Surrogate-model predictions

- Ni$_2$In$_3$(0001) [P$\bar{3}$m1]/Hf$_3$Te$_2$(001) [I4/mmm] junction: surrogate r²SCAN+rVV10 work of separation per unit area 0.62 J m-2
- NiSi(001) [Pnma]/TaS$_3$(10$\bar{2}$) [P2$_1$/m] junction: surrogate r²SCAN+rVV10 work of separation per unit area 1.18 J m-2
- Co$_2$MnAl(110) [Fm$\bar{3}$m]/ScPt(110) [Pm$\bar{3}$m] junction: surrogate r²SCAN+rVV10 work of separation per unit area 3.28 J m-2
- Ba(110)/LiTaO$_3$(10$\bar{1}$0): surrogate r²SCAN+rVV10 (remark: this method failed a lab check: a work of adhesion's change between two substrates) interface separation energy 1.23 J m-2
- V(110) [Im$\bar{3}$m]/SrPd$_5$(10$\bar{1}$0) [P6/mmm] junction: surrogate r²SCAN+rVV10 work of separation per unit area 4.69 J m-2
- TaC(100) [Fm$\bar{3}$m]/K$_2$SnCl$_6$(100) [Fm$\bar{3}$m] junction: surrogate r²SCAN+rVV10 (remark: this method failed a lab check: work of separation) work of separation per unit area 0.39 J m-2
- Ta$_2$GaC(0001) [P6$_3$/mmc]/CaHCl(001) [P4/nmm] junction: surrogate r²SCAN+rVV10 (remark: this method failed a lab check: work of separation) work of separation per unit area 0.41 J m-2
- Pt$_2$Si$_3$(0001) [P6$_3$/mmc]/InGaO$_3$(10$\bar{1}$0) [P6$_3$/mmc] junction: surrogate r²SCAN+rVV10 (remark: this method failed a lab check: work of separation) work of separation per unit area 1.65 J m-2
- P42/mnm TaO2(110) on P63mc CuI(11-20): surrogate r²SCAN+rVV10 (remark: this method failed a lab check: work of separation) work of separation per unit area 0.46 J m-2
- Pnma Co2Si(001) on P63/mmc Sc2O2S(0001): surrogate r²SCAN+rVV10 (remark: this method failed a lab check: work of separation) work of separation per unit area 0.99 J m-2
- ZrTe(10$\bar{1}$1) [P$\bar{6}$m2]/Ni$_2$Si(001) [Pnma] junction: surrogate r²SCAN+rVV10 work of separation per unit area 3.11 J m-2
- P4/mmm CuAu(101) on Cmmm Ta5B6(010): surrogate r²SCAN+rVV10 work of separation per unit area 3.73 J m-2
- Hf$_2$S(0001) [P6$_3$/mmc]/PdSe$_2$(001) [Pbca] junction: surrogate r²SCAN+rVV10 (remark: this method failed a lab check: work of separation) work of separation per unit area 3.37 J m-2
- TiAlN$_2$(001) [P4/mmm] [rock salt (100)]/BaSnO$_3$(100) [Pm$\bar{3}$m] junction: surrogate r²SCAN+rVV10 (remark: this method failed a lab check: work of separation) work of separation per unit area 3.85 J m-2
- WB(001) [I4$_1$/amd]/Ba$_2$PbO$_4$(001) [I4/mmm] junction: surrogate r²SCAN+rVV10 (remark: this method failed a lab check: work of separation) work of separation per unit area 2.14 J m-2
- P63/m Ba4Ta2O9(0001) on P63/mmc MoS2(0001): surrogate r²SCAN+rVV10 work of separation per unit area 0.25 J m-2
- NiGe(101) [Pnma]/HfRu(110) [Pm$\bar{3}$m] junction: surrogate r²SCAN+rVV10 work of separation per unit area 3.72 J m-2
- P4/nmm ZrS(001) on I4/mmm Ba2SnO4(001): surrogate r²SCAN+rVV10 (remark: this method failed a lab check: work of separation) work of separation per unit area 0.41 J m-2
- Al(111) [Fm$\bar{3}$m]/Sr(10$\bar{1}$0) [P6$_3$/mmc] junction: surrogate r²SCAN+rVV10 work of separation per unit area 1.44 J m-2
- P63/mmc Cr2AlC(10-10) on P63/mmc Hf(10-11): surrogate r²SCAN+rVV10 work of separation per unit area 3.41 J m-2
- Pm-3m HoTl(110) on P6/mmm ThIr5(0001): surrogate r²SCAN+rVV10 work of separation per unit area 4.25 J m-2
- PdTe$_2$(0001) [P$\bar{3}$m1]/Li$_2$CeN$_2$(0001) [P$\bar{3}$m1] junction: surrogate r²SCAN+rVV10 (remark: this method failed a lab check: work of separation) work of separation per unit area 0.7 J m-2
- Ag(110) [Fm$\bar{3}$m]/CuInSe$_2$(103) [I$\bar{4}$2d] junction: surrogate r²SCAN+rVV10 (remark: this method failed a lab check: work of separation) work of separation per unit area 1.2 J m-2
- R-3m HgIn(10-14) on Fm-3m LaP(100): surrogate r²SCAN+rVV10 (remark: this method failed a lab check: work of separation) work of separation per unit area 1 J m-2
- BaMgF$_4$(010) [Cmc2$_1$]/Sc$_4$C$_3$(110) [I$\bar{4}$3d] junction: surrogate r²SCAN+rVV10 work of separation per unit area 1.22 J m-2
- NdPt$_2$(110) [Fd$\bar{3}$m]/Al(100) [Fm$\bar{3}$m] junction: surrogate r²SCAN+rVV10 work of separation per unit area 3.37 J m-2
- HgIn(10$\bar{1}$4) [R$\bar{3}$m]/CoSn(20$\bar{2}$1) [P6/mmm] junction: surrogate r²SCAN+rVV10 work of separation per unit area 1.74 J m-2
- TiAl(001) [P4/mmm]/ScGe$_2$(021) [Cmcm] junction: surrogate r²SCAN+rVV10 work of separation per unit area 3.57 J m-2
- Cu(100) [Fm$\bar{3}$m]/Ti$_3$O(0001) [P$\bar{3}$1c] junction: surrogate r²SCAN+rVV10 work of separation per unit area 4.27 J m-2
- LaPd$_3$(111) [Pm$\bar{3}$m]/FeSn(0001) [P6/mmm] junction: surrogate r²SCAN+rVV10 work of separation per unit area 2.51 J m-2
- NbP(001) [I4$_1$md]/WC(11$\bar{2}$0) [P$\bar{6}$m2] junction: surrogate r²SCAN+rVV10 work of separation per unit area 4.32 J m-2
- Pd$_3$Sn(110) [Pm$\bar{3}$m]/Hf$_5$Si$_3$(10$\bar{1}$0) [P6$_3$/mcm] junction: surrogate r²SCAN+rVV10 work of separation per unit area 4.5 J m-2